crystal  symmetry  system  theory  remark  result
Zn<sub>3</sub>CdTe<sub>4</sub>  P-43m, No. 215  Cl-for-Te substitution, at the chemical potential limit most favorable to the defect  ML-r2SCAN+rVV10 with HSE06 band edges  further charges may be stable  formation energy ΔE<sub>f</sub> with the Fermi level at the center of the bandgap 0.88 eV
CdCu<sub>2</sub>GeTe<sub>2</sub>S<sub>2</sub>  C2, No. 5  Ag-for-Cd substitution  an ML model of the study of a defect (r2SCAN, against HSE06's band edges)  further charges may be stable  defect formation energy at mid-gap under the most favorable growth conditions 0.11 eV
Ba<sub>2</sub>SnO<sub>4</sub> (dibarium stannate)  P4<sub>2</sub>/ncm, No. 138  H interstitial  an ML model of the study of a defect (r2SCAN, against HSE06's band edges)  further charges may be stable  defect formation energy at mid-gap under the most favorable growth conditions 0.49 eV
YWN3  C2/c  Ca on Y's site  an ML model of the study of a defect (r2SCAN, against HSE06's band edges)  further charges may be stable  defect formation energy at mid-gap under the most favorable growth conditions 1.31 eV
In<sub>4</sub>As<sub>3</sub>P  P-43m, No. 215  Al interstitial  an ML model of the study of a defect (r2SCAN+rVV10, against HSE06's band edges)  further charges may be stable  defect formation energy at mid-gap under the most favorable growth conditions 2.00 eV
Ba2As7Br  P21/m  interstitial H  an ML model of the study of a defect (r2SCAN, against HSE06's band edges)  further charges may be stable  defect formation energy at mid-gap under the most favorable growth conditions 1.43 eV
CdBeTe2  I-42d  Cr on Te's site, in the growth that favours it most  ML-r2SCAN+rVV10 with HSE06 band edges  further charges may be stable  formation energy ΔE<sub>f</sub> with the Fermi level at the center of the bandgap 2.10 eV
MgCa<sub>3</sub>Sb<sub>2</sub>O<sub>9</sub>  P6<sub>3</sub>/mmc, No. 194  Sb-site vacancy, at the chemical potential limit most favorable to the defect  ML-r2SCAN with HSE06 band edges  further charges may be stable  formation energy ΔE<sub>f</sub> with the Fermi level at the center of the bandgap 5.27 eV